These calculated values have been blurred a little, so none is exact

Formula  Symmetry  Case  Functional  Remark  Result
Ag  Fm-3m  Ga migration by the vacancy mechanism, fcc, on Ag's site, paired with a vacancy of Ag  approximate r2SCAN  -  diffusion barrier (in all three dimensions) 0.25 eV
SnO2  P42/mnm  mobile interstitial Hf carrying total charge +4, rutile  approximate r2SCAN  -  activation energy for migration (along [0 0 1]) 0.91 eV
WSe2  -  Ge atom at an interstitial site carrying total charge +2, bulk 2H  approximate r2SCAN  r2SCAN's barrier changed by -0.14 eV from the smaller supercell to the larger, so it may not be converged in the cell's size  migration barrier (within the (0 0 1) plane) 1.14 eV
TaC  Fm-3m  vacancy-assisted Ni on Ta sites (with V_Ta), rock-salt  approximate r2SCAN  -  hopping barrier for long-range diffusion (in all three dimensions) 3.86 eV
litharge-type SnO  -  Cl_O–V_O pair in the +3 charge state  approximate r2SCAN  The lowest form's or the saddle's largest moves, in the smaller cell and then in HSE06, add up to over 0.8 Å, so HSE06's value is less sure  activation energy for migration (within the (0 0 1) plane) 0.6 eV
garnet Y3Al5O12  -  +2 state of Be atom at an interstitial site  approximate r2SCAN  -  migration barrier (in all three dimensions) 0.79 eV
wurtzite AlN  -  Be_i in the +2 charge state  approximate r2SCAN  The lowest form's or the saddle's largest moves, in the smaller cell and then in HSE06, add up to over 0.8 Å, so HSE06's value is less sure  migration enthalpy (within the (0 0 1) plane) 0.81 eV
TiC  -  diffusing B interstitials, rock-salt  approximate r2SCAN  -  rate-limiting migration barrier (in all three dimensions) 1.39 eV
anatase TiO2  -  Cr_i in the +3 charge state, unpaired electrons: 3  approximate r2SCAN  -  energy barrier for diffusion (excluding formation) (in all three dimensions) 1.04 eV
SiC  P63mc  interstitial Fe in the 0 charge state, 4H, unpaired electrons: 2  approximate r2SCAN  -  energy barrier for diffusion (excluding formation) (within the (0 0 1) plane) 2.19 eV
NiSi2  Fm-3m  B migration by the vacancy mechanism, fluorite-type, on Si's site, paired with a vacancy of Si  approximate r2SCAN  -  diffusion barrier (in all three dimensions) 1.38 eV
BN  F-43m  La_int(+3), zinc-blende  approximate r2SCAN  In r2SCAN a form with the displaced host atom further from the guest, or the host further rearranged, lies up to 1.0 eV below the lowest compact form  activation energy for migration (in all three dimensions) 4.28 eV
ZrO2  P21/c  W atom at an interstitial site [+2], monoclinic  approximate r2SCAN  -  migration energy (along [1 0 1]) 3.06 eV
BeO  P63mc  +4 state of mobile interstitial Ti, wurtzite  approximate r2SCAN  In r2SCAN another form that isn't compact lies up to 0.1 eV below the one that the barrier counts from  long-range migration barrier (within the (0 0 1) plane) 1.88 eV
HfO2  Pca21  Au migration by the interstitial mechanism, polar orthorhombic, charge +3  approximate r2SCAN  -  hopping barrier for long-range diffusion (along [0 0 1]) 1.74 eV
hexagonal La2O3  -  W in interstitial configuration carrying total charge +2  approximate HSE06  -  migration barrier (within the (0 0 1) plane) 2.41 eV